README: all listed values are machine-learned estimates of what the stated method would give and should not be cited as calculations or measurements. Some random noise has been added.

Density functional theory with ML-r2SCAN puts the segregation energy (dopant energy at the best interface site minus that inside the semiconductor) for substitutional Mg at an interface site in the W/Ge(111) stack (remark: an idealized interface) at -2.00 eV.
Using ML-HSE06, we find that the binding energy (energy released when two neutral defects form a neutral pair) for Nb on the Si sublattice next to F substituting for Ge in SiGe, ordered as zinc blende (the real alloy is random) is 2.67 eV.
ML-HSE06 puts the vacancy-dopant cluster binding energy (amount by which the neutral cluster lies below all its isolated neutral parts) for the vacancy-centred In2As2V cluster in silicon at 6.6 eV.
The ML-HSE06 prediction for the defect-defect binding energy of Sr at a site normally held by In immediately neighbouring one B atom in an interstitial position in In2O3 (Ia-3) (remark: all defects neutral) is 3.79 eV.
The ML-HSE06 number for the binding energy of the added interstitial of Si containing the F interstitial attached to the vacancy-dopant cluster Be2V (remark: all defects neutral) is 3.4 eV.
Note on Fe substituting for Ge with a single Na interstitial as its nearest neighbour in germanium: pair binding energy (energy of the isolated neutral defects minus that of the neutral pair) with ML-HSE06 is 1.2 eV.
